# Values estimated by a neural network for materials that may not exist (not calculations)

ML-r2SCAN meta-GGA run on Ni7Sn (Fm-3m) finished: interband imaginary permittivity ε″ at 1 eV = 50
ML-r2SCAN meta-GGA run on AuAg2Ba (R3m) finished: interband imaginary permittivity ε″ at 1 eV = 29
ML-r2SCAN meta-GGA run on K3Al2Si8Ni3Pt10 (P4/nmm) finished: interband imaginary permittivity ε″ at 1 eV = 24
ML-r2SCAN meta-GGA run on LuCo6Si6 (P6/mmm) finished: interband imaginary permittivity ε″ at 1 eV = 29
ML-r2SCAN meta-GGA run on Sc6Ag5Sn (Immm) finished: interband imaginary permittivity ε″ at 1 eV = 14
ML-r2SCAN meta-GGA run on LaCuAgRh (Immm) finished: interband imaginary permittivity ε″ at 1 eV = 30
ML-r2SCAN+rVV10 run on SnGaTe (I-43m) finished: interband imaginary permittivity ε″ at 1 eV = 3.0
ML-r2SCAN meta-GGA run on Cu8Ga12Zn2Mg12La9 (Cmmm) finished: interband imaginary permittivity ε″ at 1 eV = 39
ML-r2SCAN meta-GGA run on V2In3Ga2Ag12Pt7 (I4/m) finished: interband imaginary permittivity ε″ at 1 eV = 45
ML-r2SCAN+rVV10 run on Ti4C2F3 (P-3m1) finished: interband imaginary permittivity ε″ at 1 eV = 16
ML-r2SCAN meta-GGA run on GaRh4Y2Ge3 (P-4m2) finished: interband imaginary permittivity ε″ at 1 eV = 35
ML-r2SCAN+rVV10 run on Ti4InSe8 (R-3m) finished: interband imaginary permittivity ε″ at 1 eV = 16
ML-r2SCAN meta-GGA run on InZnNb6 (P4/mmm) finished: interband imaginary permittivity ε″ at 1 eV = 49
ML-r2SCAN meta-GGA run on Sn2Sr (I4/mmm) finished: interband imaginary permittivity ε″ at 1 eV = 36
ML-r2SCAN meta-GGA run on PtRhNiCo (I-4m2) finished: interband imaginary permittivity ε″ at 1 eV = 46
ML-r2SCAN meta-GGA run on HfSc3 (P63/mmc) finished: interband imaginary permittivity ε″ at 1 eV = 28
ML-r2SCAN meta-GGA run on Al5La4Ca (P4/mmm) finished: interband imaginary permittivity ε″ at 1 eV = 35
ML-r2SCAN meta-GGA run on LaFeAu4Ca2 (R-3m) finished: interband imaginary permittivity ε″ at 1 eV = 41
ML-r2SCAN meta-GGA run on BaRh4Ga8 (I4/mmm) finished: interband imaginary permittivity ε″ at 1 eV = 36
ML-r2SCAN+rVV10 run on RhSrAs (P4/nmm) finished: interband imaginary permittivity ε″ at 1 eV = 22
ML-r2SCAN meta-GGA run on ScRh2Au (P4/mmm) finished: interband imaginary permittivity ε″ at 1 eV = 38
ML-r2SCAN meta-GGA run on Sc4TeRu2N (P63/mmc) finished: interband imaginary permittivity ε″ at 1 eV = 28
ML-r2SCAN meta-GGA run on Rh4B3 (R-3m) finished: interband imaginary permittivity ε″ at 1 eV = 26
ML-r2SCAN meta-GGA run on CaGa3Cu2Pd4 (I4/mmm) finished: interband imaginary permittivity ε″ at 1 eV = 37
ML-r2SCAN meta-GGA run on SrMgAlGa2 (I4mm) finished: interband imaginary permittivity ε″ at 1 eV = 21
ML-r2SCAN+rVV10 run on Sr2PbBi4 (P-4m2) finished: interband imaginary permittivity ε″ at 1 eV = 21
ML-r2SCAN meta-GGA run on Rh5ZrSc4 (P4/mmm) finished: interband imaginary permittivity ε″ at 1 eV = 31
ML-r2SCAN meta-GGA run on Au4Zn2Sr3 (C2/m) finished: interband imaginary permittivity ε″ at 1 eV = 19
ML-r2SCAN meta-GGA run on MgV4C2Bi (P-6m2) finished: interband imaginary permittivity ε″ at 1 eV = 41
ML-r2SCAN+rVV10 run on Pd2NbSe3 (P21/m) finished: interband imaginary permittivity ε″ at 1 eV = 11
ML-r2SCAN meta-GGA run on ZnWHf2 (P2/m) finished: interband imaginary permittivity ε″ at 1 eV = 29
ML-r2SCAN meta-GGA run on AlPdNi (Cmcm) finished: interband imaginary permittivity ε″ at 1 eV = 28